{"compound": "Ni4ReSn3O12", "space_group": "C2/m, #12", "method": "ML-r²SCAN+U", "electron effective mass [m_0]": 0.8}
{"compound": "Cu24Al5", "space_group": "I-43m", "system": "(100) surface", "method": "ML-BEEF-vdW, on RPBE's structures", "S adsorption energy (BEEF-vdW) [eV]": -1.7}
{"compound": "InPdPtZn", "space_group": "I-4m2, #119", "method": "ML-r2SCAN", "predicted energy band gap [eV]": 0.0}
{"compound": "YZrVCrO6", "space_group": "P63, #173", "method": "ML-r²SCAN+U and HSE06", "ε_inf": 5.0}
{"compound": "Cs4SnSe4", "space_group": "Pnma, #62", "method": "ML-r²SCAN+rVV10", "static dielectric constant κ": 8}
{"compound": "YTaO4", "space_group": "P2/c, #13", "system": "Ta self-interstitial", "method": "ML-HSE06", "remark": "further charges may be stable", "(1+/0) defect level above the top of the valence band [eV]": 4.4}
{"compound": "Ce2Rh4Pt2B (111)", "space_group": "P4/mmm, #123", "method": "ML-r2SCAN", "work function [eV]": 3.9}
{"compound": "amorphous Si63Mg37 oxynitride with 5% N", "method": "ML-r2SCAN", "remark": "a learned potential made the glass", "formation energy [eV atom⁻¹]": -2.8}
{"compound": "Be3SnAs2Se2", "space_group": "P-4m2, #115", "system": "temperature: 300", "method": "ML-r2SCAN", "r2SCAN-BTE orientationally averaged lattice thermal conductivity at 300 K in the isotopically pure limit [W/m-K]": 41}
{"compound": "interface of β-AlYO3 with β-Al0.75Ga1.25O3 grown on β-Al0.25Ga1.75O3(−201)", "method": "an ML model of a dielectric-dependent hybrid + spin-orbit coupling", "remark": "this method failed a lab check", "CBO (β-Al0.75Ga1.25O3 relative to β-AlYO3) [eV]": -1.4}
{"compound": "CsH2AsO4", "space_group": "P21/m, #11", "method": "ML-r2SCAN", "hole effective mass [m_0]": 12}
{"compound": "Sc3Ge (131)", "space_group": "Cmcm, #63", "method": "ML-r²SCAN+D4", "work function [eV]": 3.5}
{"compound": "Nb4Sn4Ge3C2", "space_group": "P31m, #157", "method": "ML-r2SCAN", "plasma energy ħω_p [eV]": 4.5}
{"compound": "RbCoHfS3", "space_group": "P21/m", "system": "(10-2) surface, from the bulk band edges", "method": "ML-HSE06", "IP [eV]": 4.1}
{"compound": "ScTi9Te9", "space_group": "P-1, #2", "method": "ML-r2SCAN", "plasma energy ħω_p [eV]": 1.2}
{"compound": "KSrSiBi3Te6Pt6", "space_group": "P1", "method": "ML-r²SCAN+rVV10", "ΔE_f [eV atom⁻¹]": -0.6}